Estimates for ideal, clean interfaces

Calculations on C49 ZrSi2(021) covered by monoclinic NbAs2(001) with ML-r2SCAN+rVV10 yield a work of separation of 2.6 J/m².
Calculations on tetragonal Sn(100) covered by B2 VTc(100) with ML-r2SCAN+rVV10 yield a work of separation of 3.8 J/m².